Output of a DFT surrogate for real and hypothetical materials (not first-principles results).

| crystal | method | remark | modulus of elasticity [GPa] |
|---|---|---|---|
| a-Zn16.5In16Ga10.8O56.7 | ML-r²SCAN+rVV10 | a learned potential made the glass | 102 |
| amorphous Ga68Te32 | ML-r²SCAN+rVV10 | a learned potential made the glass | 52 |
| amorphous Se54Sn41Mg5 oxide | ML-r²SCAN+rVV10 | a learned potential made the glass | 58 |
| a-Si14.9B8.9Ge7.5La4.3O64.5 | ML-r²SCAN+rVV10 | a learned potential made the glass | 52 |
| CoBC metallic glass (atomic ratio Co:B:C = 72:21:7) | ML-DFT-r2SCAN | a learned potential made the glass; the modulus is about 15% above a fully relaxed glass's | 189 |
| a-W20.3Zr9.1O52.9N17.6 | ML-r²SCAN+rVV10 | a learned potential made the glass | 85 |
| a-Bi21.5Ta13.2O65.3 | ML-r²SCAN+rVV10 | a learned potential made the glass | 61 |
| amorphous Ta43Zr34Al12P11 oxide | ML-r²SCAN+rVV10 | a learned potential made the glass | 98 |
| a-Si21.1Sc14.7O64.2 | ML-r²SCAN+rVV10 | a learned potential made the glass | 83 |
| a-Te19.8Ba14.5Ti3.8O61.8 | ML-r²SCAN+rVV10 | a learned potential made the glass | 36 |
| amorphous Al77Hf13Ta10 oxide | ML-r²SCAN+rVV10 | a learned potential made the glass | 154 |
| FeCoIn metallic glass (atomic ratio Fe:Co:In = 41:41:18) | ML-DFT-r2SCAN | a learned potential made the glass; the modulus is about 15% above a fully relaxed glass's | 114 |